compound & functional & valence offset (film less substrate) [eV] \\
\hline
C2/c Nb$_2$O$_5$(100)/I$\bar{4}$ Cu$_2$ZnSnS$_4$(100) interface & ML-r2SCAN+rVV10 with HSE06 band edges & -2.74 \\